Predictions of a model fitted to DFT (not calculations):

Cu₂ZrTeSe₂ [C2/m, monoclinic]; ML-r2SCAN shifted to the HSE06 gap; long-wavelength Δn 0.4